Surrogate-model predictions

{"compound": "cubic Ti2C(100)/rhombohedral KPrS2(10-14) interface", "method": "ML-predicted r2SCAN+rVV10", "remark": "this method failed a lab check: work of separation", "interfacial work of separation [J m⁻²]": 1.11}